VNi4Zn3 [No. 123] was studied in ML-DFT-r2SCAN, where its bulk modulus equals 178 GPa.
Within ML-DFT-r2SCAN, the Ca2FeN2(001) surface [No. 12] (from the bulk band edges) is found to have an ionization potential of 2.5 eV.
Within ML-r2SCAN+rVV10 with HSE06 band edges, a cubic Al(110)/monoclinic Y2SiO5(20-1) Schottky contact (remark: this method failed a lab check) is found to have an electron barrier of 1.7 eV.
Within ML-DFT-r2SCAN, the La2Ru3Cu(0001) surface [No. 166] is found to have a surface energy of 1.2 J/m².
Within ML-r2SCAN with HSE06's shift, As43S36Ge21 glass (remark: a learned potential made the glass; this method failed a lab check) is found to have an estimated Tauc gap of 1.3 eV.
Within ML-DFT-r2SCAN, the Ti3GaCo8(11-20) surface [No. 160] is found to have a surface energy of 2.4 J/m².
BiTiO4 [No. 12] was studied in ML-DFT-r2SCAN, where its bulk modulus equals 148 GPa.
Within ML-r2SCAN with HSE06 band edges, SrGe on InGaP2(001) (remark: this method failed a lab check) is found to have an electron barrier of 0.6 eV.
the FrNb(PO4)2(001) surface [No. 12] (from the bulk band edges) was studied in ML-DFT-HSE06, where its ionization potential equals 6.5 eV.
Within ML-r2SCAN with hybrid band edges, an a-Al0.9P0.1O1.6 gate dielectric on 1L WSe2 (remark: a learned potential made the glass; this method failed a lab check) is found to have an electron barrier of 1.4 eV.
Within ML-DFT-r2SCAN, amorphous SiO2/HfO2 with an oxide layer of 75% Sr and 25% Yb (remark: a learned potential made the glass; this method failed a lab check; the HfO2 is largely crystalline) is found to have a threshold shift of -0.98 V.
CaLa5AlNi2Pd [P4mm] was studied in ML-DFT-r2SCAN, where its shear modulus equals 17 GPa.